Mn2YBiTe6 (No. 18) by ML-r2SCAN => modulus of elasticity in shear 15.6 GPa
Cu2InAlSe2S2 (No. 1) by ML-r²SCAN+rVV10 => isotope-pure κph at T = 300 K, averaged over directions (BTE, r2SCAN) 5.4 W/mK
PdCu on CdZnTe2(110) by ML-r2SCAN => interface energy per unit area 0.44 J/m²
CrAsS3 (R-3), As and S on each other's sites, charge: 0 by ML-r²SCAN+rVV10 => swap energy ΔE_swap for two nearby atoms 2.06 eV
Si3As2S3 (Fm-3m) by ML-r2SCAN => predicted band gap 1.71 eV
HfAuAl (F-43m), Al vacancy by ML-HSE06 (remark: further charges may be stable) => acceptor ionization energy (0/-1) 0.61 eV
In6Te13PbSe3S3 (No. 1) by ML-r2SCAN => ε∞ (r2SCAN) 11.1
Sr3HgH4Cl4 (No. 99) by ML-HSE06 => predicted band gap 3.35 eV
amorphous S0.55Te0.29Ge0.16 by ML-r²SCAN+rVV10 (remark: a learned potential made the glass) => density ρ 3.65 g/cm3
In2WO4 (No. 164) by ML-r²SCAN+U+rVV10 => predicted band gap 2.28 eV
Ca2N contact to monolayer MoSSe (S side down) by ML-r²SCAN+rVV10 => unrelaxed interfacial cleavage energy 1.81 J/m²
YMn2GaC (Cmcm), (010) surface by ML-r2SCAN => surface energy per unit area 1.74 J/m²